According to ML-DFT-r2SCAN, a tetragonal Zn1 Zr2(001) slab (I4/mmm) has a WF of 3.97 eV. At the ML-DFT-r2SCAN level, an orthorhombic Al5 Co6 Sc1(001) slab (Cmmm) shows a WF of 3.97 eV.